Values estimated by a neural network for possibly hypothetical materials (not calculations)

We ran ML-r2SCAN+rVV10 on cubic Na (110) deposited on tetragonal Hf<sub>3</sub>Ge<sub>2</sub> (100) (remark: this method failed a lab check) and found that its W<sub>sep</sub> is 1.24 J m-2.
We ran ML-r2SCAN with HSE06 band edges on Ga on Zn's site in Zn3IO6 (R3) (in the growth that favours it most) (remark: further charges may be stable) and found that its defect formation enthalpy with the Fermi energy at midgap is 0.20 eV.
When MgNiY<sub>4</sub>O<sub>8</sub> (C2/m) is calculated with ML-HSE06, the estimated band gap E<sub>g</sub> is 4.20 eV.
When the tetragonal LaOF (100)/monoclinic As<sub>2</sub>Te<sub>3</sub> (001) heterojunction is calculated with ML-r2SCAN+rVV10 with HSE06 band edges, the valence band offset of LaOF with respect to As<sub>2</sub>Te<sub>3</sub> is -2.22 eV.
We ran ML-r²SCAN on GdSeF (P4/nmm) and found that its CBM effective mass is 0.41 m_e.
We ran ML-HSE06 on Ba<sub>4</sub>SnSb (I4<sub>1</sub>/amd) and found that its estimated band gap E<sub>g</sub> is 0.00 eV.
When a neutral missing N atom in AgC<sub>2</sub>N<sub>3</sub> (P2<sub>1</sub>/m) (N-rich growth conditions) is calculated with ML-r²SCAN, the ΔE<sub>f</sub> is 1.50 eV.
We ran ML-r²SCAN on Ge(O<sub>2</sub>)<sub>3</sub> (C2/c) and found that its direction-averaged coefficient of linear thermal expansion (CLTE) at room temperature is 28.0 10⁻⁶/K.
We ran ML-r²SCAN on Co and P on each other's sites in CaCo8P4 (I-4) (charge: 0) and found that its close anti-site pair energy is 2.43 eV.
We ran ML-r2SCAN+rVV10 with HSE06 band edges on monolayer MoSSe (S side down) on Ti3C2Cl2 (remark: this method failed a lab check) and found that its φ<sub>Bn</sub> is 0.31 eV.
When a Be<sub>2</sub>Fe/Si (111) Schottky contact, with Pt segregated at the interface is calculated with ML-r2SCAN with HSE06 band edges (remark: this method failed a lab check), the φ<sub>Bn</sub> is 0.55 eV.
When TiOs on 3C-SiC(001) is calculated with ML-r2SCAN with HSE06 band edges (remark: this method failed a lab check), the φ<sub>Bn</sub> is 0.35 eV.
When CaAs(GeO<sub>3</sub>)<sub>2</sub> (R-3) is calculated with ML-r²SCAN, the CBM effective mass is 1.35 m_e.
We ran ML-HSE06 on the MgTa<sub>2</sub>N<sub>4</sub>(10-10) surface (P6<sub>3</sub>mc) (from the bulk band edges) and found that its ionisation energy is 5.56 eV.
We ran an ML model of the study of adsorption in HSE06 (starting from r2SCAN's structures) on the LaMgAg<sub>4</sub>In<sub>2</sub>(10-17) surface (R-3m) and found that its hybrid-DFT (HSE06) adsorption energy for *H is -0.40 eV.
We ran ML-r2SCAN with HSE06 band edges on a VSi<sub>2</sub>/GaSb (001) Schottky contact (remark: this method failed a lab check) and found that its φ<sub>Bn</sub> is 0.41 eV.